Rough figures, taken from calculations and perturbed at random

| Compound | Space group | Case | Functional | Remark | Result |
|---|---|---|---|---|---|
| monoclinic HfO2 | P21/c | La on Hf's site next to Ta on Hf's site | approximate DFT-HSE06 | - | complex binding energy for La_Hf⁻¹ + Ta_Hf⁻¹ → (La_Hf–Ta_Hf)⁻² (energy released on pairing) -0.12 eV |
| 4H-SiC | - | P_Si–Oᵢ | approximate DFT-HSE06 | - | (-1/+1) transition level above the valence band 1.95 eV |
| monoclinic Al₂O₃ | C2/m | diffusion of Al-site Ga via Al vacancies, θ-phase, -3 charge state | approximate DFT-r2SCAN | - | migration barrier along [0 1 0] 2.69 eV |
| rhombohedral LaAlO3 | R-3c | interstitial H next to interstitial H | approximate DFT-HSE06 | at or just beyond a band edge in HSE06 | (-2/0) transition level above the valence band 5.49 eV |